Learned estimates of DFT results (not simulated directly):

compound	space group	case	theory	remark	result
amorphous HfO₂–TiO₂–Nb₂O₅ (62.5 mol% HfO₂, 33.3 mol% TiO₂, 4.2 mol% Nb₂O₅)	-	-	ML-r2SCAN with HSE06's shift	a learned potential made the glass; this method failed a lab check	estimated Tauc gap 4.2 eV
OsMn3Ge4	Pm	(011) surface	an ML model of the study of adsorption in HSE06 (starting from r2SCAN's structures)	-	adsorption energy of H2O by HSE06 -0.6 eV
ZrY₂	C2/m	-	ML-r²SCAN	-	estimated band gap 0.0 eV
Mg₂BrCl₃	R3̄m	Se_Cl defect	ML-HSE	further charges may be stable	transition level above valence band (+1/0) 1.5 eV